Machine-learning estimates for real and hypothetical materials (not calculations).

We ran ML-r2SCAN meta-GGA on hexagonal Fe$_{5}$Ca (P6/mmm) and found that its predicted bandgap is 0.0 eV.
When Pt2AgGa (I-4) is calculated with ML-r2SCAN meta-GGA, the predicted bandgap is 0.0 eV.
When Pb3Pd3Al (Cmcm) is calculated with ML-r2SCAN meta-GGA, the predicted bandgap is 0.0 eV.
We ran ML-r2SCAN+rVV10 on Sr7CaCd4Sb8 (Ibam) and found that its predicted bandgap is 0.7 eV.